Machine-learning estimates, not calculations

Crystal; Functional; Remark; Result
Fm-3m Rh(111) on I4/mmm TiAl3(101); ML-r²SCAN+rVV10; -; work of separation per unit area 4.91 J/m²
ScGe₂ (010)/VP (101̄0) interface; ML-r²SCAN+rVV10; -; work of separation per unit area 2.1 J/m²
Ce (111) bonded to LaGaO₃ (010); ML-r²SCAN+rVV10; this method failed a lab check: a work of adhesion's change between two substrates; interface separation energy 3.87 J/m²
HfIr₃ (100)/ZnSiAs₂ (100) interface; ML-r²SCAN+rVV10; this method failed a lab check: work of separation; work of separation per unit area 3.48 J/m²
RhTe (101̄0)/V₃Sb (110) interface; ML-r²SCAN+rVV10; -; work of separation per unit area 3.87 J/m²
MgAu (110)/Ca₄Sb₂O (001) interface; ML-r²SCAN+rVV10; this method failed a lab check: work of separation; work of separation per unit area 1.09 J/m²
Pm-3m Sc3InN(111) on P4/mmm NbIr(101); ML-r²SCAN+rVV10; -; work of separation per unit area 3.63 J/m²
P213 RhSi(110) on P63/mmc Er(0001); ML-r²SCAN+rVV10; -; work of separation per unit area 3.66 J/m²
LaRh₂ (111)/La₄Ti₃O₁₂ (0001) interface; ML-r²SCAN+rVV10; this method failed a lab check: work of separation; work of separation per unit area 1.93 J/m²
ZrH₂ (101)/Pd (110) interface; ML-r²SCAN+rVV10; -; work of separation per unit area 3.59 J/m²
P4/mmm MnPt(101) on R-3m B6O(0001); ML-r²SCAN+rVV10; this method failed a lab check: work of separation; work of separation per unit area 3.28 J/m²
Cr (100)/VP (101̄0) interface; ML-r²SCAN+rVV10; -; work of separation per unit area 3.51 J/m²